A fitted model's guesses for materials that may not exist (not calculations).

MoO₆TeTi [P2₁2₁2] was studied in ML-r2SCAN+U+rVV10, where its ΔE to next CB (same spin) equals 0.02 eV.

Within ML-r2SCAN+rVV10, Bi₃CeK₃S₈ [R3̄m] is found to have a ΔE to next CB (same spin) of 0.00 eV.

Within ML-r2SCAN+U, Cl₅RbU [C2/c] is found to have a ΔE to next CB (same spin) of 0.01 eV.

K₆Mo₃O₁₆V₃ [P3̄m1] was studied in ML-r2SCAN+U, where its ΔE to next CB (same spin) equals 0.04 eV.

AgF₆LiRe [P3̄1c] was studied in ML-r2SCAN+rVV10, where its ΔE to next CB (same spin) equals 0.01 eV.

Within ML-r2SCAN+rVV10, CdCl₆Pu [R3̄] is found to have a ΔE to next CB (same spin) of 0.05 eV.

Within ML-r2SCAN, BaO₆RhRu [P312] is found to have a ΔE to next CB (same spin) of 0.08 eV.

Cl₆CrGeTl [P312] was studied in ML-r2SCAN+U+rVV10, where its ΔE to next CB (same spin) equals 0.06 eV.

Ac3Ga2CrO9 [P-3m1] was studied in ML-r2SCAN+U, where its ΔE to next CB (same spin) equals 0.19 eV.

Br₅TlU [I4/mmm] was studied in ML-r2SCAN+U, where its ΔE to next CB (same spin) equals 0.01 eV.

MgV4O9 [P4/n] was studied in ML-r2SCAN+U, where its ΔE to next CB (same spin) equals 0.00 eV.

Within ML-r2SCAN+U, Ag₅Cu₄MnO₁₀ [P1̄] is found to have a ΔE to next CB (same spin) of 0.12 eV.

Na3Cr2VSe6 [C2/m] was studied in ML-r2SCAN, where its ΔE to next CB (same spin) equals 0.61 eV.

Within ML-r2SCAN+U, Mo₅O₁₂Pb₂ [P2/c] is found to have a ΔE to next CB (same spin) of 0.00 eV.

MgNiPbO4 [Imma] was studied in ML-r2SCAN+U, where its ΔE to next CB (same spin) equals 1.55 eV.

Within ML-r2SCAN, BaFeMgO₆V [Imma] is found to have a ΔE to next CB (same spin) of 0.01 eV.